Surrogate-model predictions

According to ML-r²SCAN+rVV10, the Ce(111)–Si-terminated V3Si(111) interface (remark: this method has passed no lab check, and failed one on pairs that react) has a W_sep of 3.17 J/m².

At the ML-r²SCAN+rVV10 level, a Si3Ge(110) (P-4m2) [diamond structure (100)]/Ba3As2O8(01-12) (R-3m) stack shows a W_sep of 1.32 J/m².

At the ML-r²SCAN+rVV10 level, an Y5Ge3(0001) (P63/mcm)/TiGe2(001) (Fddd) stack shows a W_sep of 2.47 J/m².

According to ML-r²SCAN+rVV10, Ir(111) on YPO4(100) (zircon structure) (remark: this method failed a lab check: a work of adhesion's change between two substrates) has a W_sep of 0.84 J/m².

At the ML-r²SCAN+rVV10 level, an YSi2(103) (I41/amd)/PrHg(110) (Pm-3m) stack shows a W_sep of 1.72 J/m².

According to ML-r²SCAN+rVV10, Cmcm HfGe2(010) on P63/mmc AuSn(10-10) has a W_sep of 1.65 J/m².

According to ML-r²SCAN+rVV10, the Ca(001)–YF3(111) interface (remark: this method failed a lab check: a work of adhesion's change between two substrates) has a W_sep of 1.01 J/m².

According to ML-r²SCAN+rVV10, a Na(100) (Im-3m)/ZrCl2(0001) (R3m) stack (remark: this method failed a lab check: work of separation) has a W_sep of 0.2 J/m².